Compound & Theory & Remark & W$_{sep}$ [J m⁻²] \\
\hline
tetragonal Sr$_{2}$TiO$_{4}$(001) on tetragonal PtS(101) & ML-r2SCAN+rVV10 & this method failed a lab check & 0.99 \\
monoclinic Bi$_{2}$O$_{3}$(10$\bar{1}$) on zircon-type ZrSiO$_{4}$(100) & ML-r2SCAN+rVV10 & this method failed a lab check & 0.83 \\
hexagonal MnTe(0001) on hexagonal MoTe$_{2}$(0001), fit 2 & ML-r2SCAN+rVV10 & this method failed a lab check & 0.22 \\
hexagonal TaB$_{2}$(10$\bar{1}$1) on tetragonal CuGaS$_{2}$(110), fit 2 & ML-r2SCAN+rVV10 & this method failed a lab check & 1.16 \\
R-3m PtCoO2(0001) on P-6m2 WC(10-10), fit 2 & ML-r2SCAN+rVV10 & this method failed a lab check & 6.30 \\
rhombohedral LaAlO$_{3}$(01$\bar{1}$2) on orthorhombic Mo$_{2}$C(010) & ML-r2SCAN+rVV10 & this method failed a lab check & 2.49 \\
hexagonal AlN(10$\bar{1}$0) on anti-Ruddlesden-Popper Ca$_{4}$P$_{2}$O(001) & ML-r2SCAN+rVV10 & this method failed a lab check & 1.35 \\
cubic PtAl(100) on rhombohedral RbLuS$_{2}$(0001) & ML-r2SCAN+rVV10 & this method failed a lab check & 0.38 \\
hexagonal NiAs(10$\bar{1}$1) on cubic LaPb$_{3}$(110) & ML-r2SCAN+rVV10 & this method failed a lab check & 1.92 \\
tetragonal Ba$_{3}$SiO$_{5}$(001) on tetragonal LaCuOS(102) & ML-r2SCAN+rVV10 & this method failed a lab check & 1.01 \\
hexagonal LaCu$_{2}$(0001) on trigonal ZrS$_{2}$(0001) & ML-r2SCAN+rVV10 & this method failed a lab check & 1.85 \\
bcc Li(110) on orthorhombic AlO$_{2}$H(100), fit 2 & ML-r2SCAN+rVV10 & this method failed a lab check & 0.54 \\
I41/amd Sn(100) on Pm-3m Po(110) & ML-r2SCAN+rVV10 & this method failed a lab check & 0.77 \\
β-ThCl$_{4}$(001) on fluorite-type PrH$_{2}$(111) & ML-r2SCAN+rVV10 & this method failed a lab check & 0.83 \\
tetragonal MgAs$_{4}$(100) on trigonal CuScS$_{2}$(11$\bar{2}$0) & ML-r2SCAN+rVV10 & this method failed a lab check & 0.66 \\
fcc Al(110) on cubic InSb(100) & ML-r2SCAN+rVV10 & this method failed a lab check & 1.09 \\